Estimated by a model fitted to DFT

diamond cubic Si (Fd-3m), Sn on the Si site next to interstitial Fe
functional: ML-predicted HSE06
binding energy (positive if they attract) (Sn_Si(0) + Fe_i(0) → Sn_Si–Fe_i(0)): -0.01 eV

monoclinic HfO2, As_Hf substitution paired with yttrium substituting for hafnium
functional: ML-estimated HSE06
binding energy (Fermi level at mid-gap): 0.5 eV

α-Al2O3, Sn at a site normally held by Al as a nearest neighbour of the Mo-on-Al substitution
functional: ML-estimated HSE06
defect-pair binding energy for Mo_Al(+2) + Sn_Al(+1) → Mo_Al–Sn_Al(+3): -0.82 eV

4H-SiC, nitrogen substituting for silicon next to a copper interstitial
functional: ML-estimated HSE06
fixed-charge binding energy for N_Si(-1) + Cu_i(+1) → N_Si–Cu_i(0): 2.32 eV

zinc-blende BAs, one Cu atom in an interstitial position adjacent to the Be_B substitutional defect
functional: ML-HSE06
charge-conserving binding energy for Be_B(-1) + Cu_i(+1) → Be_B–Cu_i(0): 0.87 eV

low quartz (SiO2), Hf_Si-Sr_Si pair
functional: ML-HSE06
remark: shallow levels aren't counted
ε(+2/+1) referenced to the valence band edge: 0.54 eV

2H-MoS2 (P63/mmc), nearest-neighbor pair of a Na atom at an interstitial site and Ge at a Mo site
functional: ML-estimated HSE06
remark: shallow levels aren't counted
0/-1 level, VBM-referenced: 0.3 eV

GaAs, interstitial vanadium diffusion, +3 charge state
functional: surrogate r2SCAN
migration barrier: 1.28 eV

WSe2 (P63/mmc), interstitial Fe diffusion, bulk 2H, charge +1
functional: estimated HSE06
hopping barrier for long-range diffusion: 0.87 eV

tetragonal GeO2, C_O-V_Ge complex
functional: surrogate HSE06
remark: shallow levels aren't counted
energy of the +2/0 transition below the conduction band bottom: 1.28 eV

monoclinic ZrO2, interstitial Ge [+2]
functional: ML-estimated r2SCAN
activation energy for migration: 2.84 eV

cubic ZnTe, 1NN complex of the As_Zn substitutional defect with interstitial H
functional: ML-estimated HSE06
charge-conserving binding energy for As_Zn(+1) + H_i(+1) → As_Zn–H_i(+2): 0.09 eV

wurtzite AlN, 1NN complex of substitutional Fe on the Al site with the Ga_Al substitutional defect
functional: ML-predicted HSE06
remark: shallow levels aren't counted
transition level for 0/-1 relative to the VBM: 3.39 eV

YF3 (Pnma), N hopping via vacancies, orthorhombic, on F's site, paired with a vacancy of F, charge -1
functional: ML-predicted HSE06
migration barrier: 0.88 eV

wurtzite BeO (P63mc), one In atom in place of a host Be atom and an interstitial Fe atom on neighbouring sites
functional: estimated HSE06
binding energy (Fermi level at the valence band's top): -2.1 eV

InP (F-43m), strontium migration by the vacancy mechanism, zinc-blende, on In's site, paired with a vacancy of In, charge -4
functional: ML-estimated r2SCAN
hopping barrier for long-range diffusion: 2.01 eV

diamond, B on C's site next to Si on C's site
functional: estimated HSE06
binding energy (positive if they attract) (between neutral defects): 0.29 eV

zinc-blende SiGe (F-43m), nearest-neighbor pair of the Ge vacancy and a Zn atom occupying a Si site, an ordered alloy
functional: ML-estimated HSE06
energy gain upon Zn_Si(-1) + v_Ge(0) → Zn_Si–v_Ge(-1): 1.35 eV

bixbyite In2O3 (Ia-3), Mn_In-Zr_In pair
functional: ML-predicted HSE06
binding energy (attraction positive) for Mn_In(0) + Zr_In(+1) → Mn_In–Zr_In(+1): 0.13 eV

rutile SnO2 (P42/mnm), Si on the Sn sublattice in the first coordination shell of Si on the Sn sublattice
functional: ML-predicted HSE06
binding energy of the pair in charge state +2: 0.52 eV

Ge (Fd-3m), Ge-site Sr with an adjacent Ge vacancy in charge state -4, diamond-cubic
functional: surrogate r2SCAN
migration barrier: 2.15 eV

β-Ga2O3, Y_Ga-C_i complex
functional: ML-estimated HSE06
complex binding energy for total charge +2: 0.05 eV

ZrSiO4 (I41/amd), vacancy-mediated S diffusion, zircon-type, on O's site, paired with a vacancy of O, charge 0
functional: estimated r2SCAN
long-range migration barrier: 3.9 eV

hexagonal BN, C substituting for N with Ga substituting for B as its nearest neighbour
functional: ML-HSE06
binding energy of the pair in charge state 0: 0.01 eV

HfZrO4 (Pc), Mn_Hf substitutional defect paired with the Li_Hf substitutional defect at nearest-neighbour distance, an ordered alloy
functional: surrogate HSE06
binding energy (positive if they attract) (Fermi level at the conduction band's bottom): -1.22 eV

β-Si3N4, complex of Cd substituting for Si and the Si vacancy
functional: ML-HSE06
remark: shallow levels aren't counted
transition level above valence band (-1/-2): 1.94 eV

wurtzite GaN, nearest-neighbor pair of sodium substituting for gallium and aluminum substituting for gallium
functional: surrogate HSE06
fixed-charge binding energy for Al_Ga(0) + Na_Ga(+1) → Al_Ga–Na_Ga(+1): 0.09 eV

Sc2O3 (Ia-3), migration of interstitial Ta, bixbyite, charge +5
functional: ML-r2SCAN
hopping barrier for long-range diffusion: 2.32 eV

tetragonal SrTiO3, Fe_Ti-Zn_Sr pair
functional: ML-estimated HSE06
binding energy (positive if they attract) (Fermi level at mid-gap): 0.01 eV

InGaZnO4, Ar_int [0], ordered crystalline
functional: ML-r2SCAN
migration enthalpy: 1.03 eV

B4 ZnO, Cl at an interstitial site next to interstitial Zn
functional: ML-estimated HSE06
remark: shallow levels aren't counted
location of ε(+3/+1) above the valence band edge: 2.2 eV

HfSiO4 (I41/amd), V_Si-V_Si complex
functional: ML-predicted HSE06
remark: shallow levels aren't counted
0/-1 thermodynamic level below the CBM: 4.86 eV